Rough figures, taken from calculations and perturbed at random

compound & symmetry & system & theory & binding energy of the complex formed via Al_Hf(0) + Cu_i(+3) → Al_Hf–Cu_i(+3) [eV] \\
\hline
monoclinic HfO2 & P21/c & Al_Hf-Cu_i pair & approximate HSE06 & 1.62 \\